Machine-learning estimates for possibly hypothetical materials (not simulated directly):

* BaAu3Ge in P4/nmm, Au migration by the interstitial mechanism, path: the easiest: ML-r²SCAN on a learned potential's paths diffusion barrier 0.1 eV
* InGaP2 (001)/YSb interface: ML-r²SCAN interface energy 0.0 J/m2
* BiSb2 in Cm, #8: ML-r²SCAN+rVV10 bulk modulus B0 34 GPa
* AgLa2Zn in P4/mmm, #123: ML-r²SCAN+rVV10 bulk modulus B0 54 GPa
* F16Ru3V5 in P-421m, #113, (1 0 1) face: ML-r²SCAN surface energy per unit area 0.8 J/m2
* YSc2Mn3O9 in P63/mmc: ML-r²SCAN+U (remark: without LO-TO splitting) highest phonon wavenumber at q = 0 (without LO–TO splitting) 740 cm^-1
* Ba7Zn8PdO16 in Pmn21, (010) surface: ML-r²SCAN surface energy per unit area 0.9 J/m2
* GeIn4S4 in Pa-3, #205, Sn-on-Ge substitution: an ML model of the study of a defect (r²SCAN, against HSE06's band edges, with one trapped carrier's self-interaction removed) (remark: further charges may be stable) energy of formation of the defect with the Fermi energy at the gap centre, in the growth limit that favours it 0.1 eV
* AgAl4Y2Zn3 in P-4m2, #115: ML-r²SCAN estimated band gap 0.0 eV
* Br3CaI3Na2Sn in P21/m, #11, (0 0 1) face: ML-r²SCAN+rVV10 surface energy per unit area 0.2 J/m2
* a-SiScMgOx (Si:Sc:Mg = 75:16:9): ML-r²SCAN (remark: a learned potential made the glass) estimated band gap including tail states 4.4 eV
* a-SiO2/a-HfO2 heterostructure with a ternary oxide interlayer of 75 cation% P and 25 cation% Ho: ML-r²SCAN (remark: a learned potential made the glass; this method failed a lab check; the HfO2 is largely crystalline) threshold voltage shift ΔVth -0.40 V
* monolayer SnS on Ru(10-11): ML-r²SCAN+rVV10 ideal work of separation (unrelaxed) 3.2 J/m2
* InGa11Nb3O24 in Cm, (001) surface: ML-r²SCAN surface energy per unit area 0.7 J/m2
* ordered Hf0.75Zr0.25O2 in P1, #1, Nd-on-Zr substitution: ML-r²SCAN with HSE06 band edges (remark: further charges may be stable; 4f levels left out) acceptor level (1-/0) above Ev 0.8 eV
* AgBi4GaSn2 in R3m, #160: ML-HSE estimated band gap 0.0 eV
* ScRh3 (110) contact to YNiSb (110): ML-r²SCAN+rVV10 with HSE06 band edges (remark: this method failed a lab check) barrier height ΦBn 0.3 eV
* ZrSi (010) contact to MgF2 (101), fit 2: ML-r²SCAN+rVV10 with HSE06 band edges (remark: this method failed a lab check) barrier height ΦBn 2.9 eV
* amorphous zirconium calcium silicon oxide (Ca/(Zr+Ca+Si) = 0.12, Si/(Zr+Ca+Si) = 0.07): ML-r²SCAN+rVV10 (remark: a learned potential made the glass) Young's modulus (Y) 125 GPa
* NaGaSnP2 in C222, (021) surface: ML-r²SCAN+rVV10 ionisation energy 4.3 eV
* interface of AlxGa1−xSb (x = 0.25) with AlxGa1−xSb (x = 0.6875), strained to InAs (110): ML-HSE06+SOC (remark: this method failed a lab check) ΔEv (Al0.25Ga0.75Sb relative to Al0.6875Ga0.3125Sb) 0.2 eV
* Ba3CaSb2O9 in P63/mmc, neutral O vacancy, O-rich: ML-r²SCAN formation energy 3.9 eV
* S2Sn in P-3m1, #164, Al-on-Sn substitution: ML-r²SCAN+rVV10 with HSE06 band edges (remark: further charges may be stable) acceptor level (1-/0) above Ev 0.7 eV
* Ac4O24RuW5 in P1, #1: ML-HSE estimated band gap 2.7 eV
* a-SiO2/a-HfO2 heterostructure with a ternary oxide interlayer of 50 cation% Lu and 50 cation% Pm: ML-r²SCAN (remark: a learned potential made the glass; this method failed a lab check; the HfO2 is largely crystalline) threshold voltage shift ΔVth -0.40 V
* a-AlHfGeOx (Al:Hf:Ge = 49:33:18): ML-r²SCAN with HSE06's shift (remark: a learned potential made the glass; this method failed a lab check) estimated Tauc-plot optical bandgap 5.4 eV
* O3SiSr in R3c, #161, (0001) face: ML-r²SCAN surface energy per unit area 0.9 J/m2
* interface of AlAs1−xSbx (x = 0.1875) with GaAs1−xSbx (x = 0.4375), strained to InP (001): ML-HSE06+SOC (remark: this method failed a lab check) ΔEc (GaAs0.5625Sb0.4375 relative to AlAs0.8125Sb0.1875) -0.2 eV
* KO3P in P21/c, #14, Cl-on-O substitution, at the allowed chemical potentials that minimize its formation energy: ML-r²SCAN with HSE06 band edges (remark: further charges may be stable) formation energy (EF = Eg/2) 1.6 eV
* Mg3S7Sn3V in R-3, #148: ML-r²SCAN+U bulk modulus B0 59 GPa
* Ta2O5 (110)/Ta (110) interface: ML-r²SCAN+rVV10 with HSE06 band edges barrier height ΦBn 0.7 eV
* ZnS (110)/ZrOs interface: ML-r²SCAN interface energy 0.4 J/m2